Estimates, from a fitted model

compound | ML-estimated volume modulus [GPa]
Cr$_{2}$BS: 170
Sr2CaK2(CuO4)2 [I4/mmm]: 76
La2MnSbO6: 150
LiFe$_{2}$MoIr$_{8}$W: 300
V$_{2}$AlSe$_{0.05}$N$_{0.95}$: 180
CeVB4: 200
MgB$_{1.5}$C$_{0.5}$: 150
Au$_{0.92}$Co$_{0.08}$ [Fm$\bar{3}$m]: 170
Ca$_{2}$GaPd$_{2}$: 70
Sr$_{5}$NdS$_{11}$B$_{3}$: 43
Ba12F33KSr4: 58
N$_{3}$Ti: 100
AlSi: 80
KRu2O6: 80
V$_{0.87}$Mo$_{0.13}$: 170
Y$_{0.36}$Sc$_{0.64}$PO$_{4}$: 150
Li$_{4}$Si$_{24}$: 90
Hf$_{3}$NbFe$_{8}$: 180
TbPtGe$_{0.99}$Si$_{0.01}$: 130
NaMgP [P4/nmm]: 42
SmSeI: 25
TbGaRu$_{2}$C: 160
Ga$_{3}$Pb$_{2}$O$_{8}$: 150
Sr$_{2}$LaTaO$_{6}$: 130